| crystal | symmetry | functional | estimated least direct gap slope with log volume [eV] |
|---|---|---|---|
| AgSrCr2O4 | P4/mcc | ML-r²SCAN+U | -1.1 |
| Ba<sub>2</sub>Ca<sub>2</sub>Y<sub>2</sub>TaSbO<sub>12</sub> | F-43m | ML-r2SCAN | -4.7 |